# Properties predicted by machine learning for known or invented materials

Task: estimate the ML-r²SCAN+U result for CoCu2O4 [I41/amd, No. 141].
Answer: vibrational free energy (200 K) 57.7 meV/atom

Q: What does ML-DFT (r2SCAN) give for Ra2BiWO4(PO4) [Ibca]?
A: The vibrational free energy (200 K) is 43.4 meV/atom.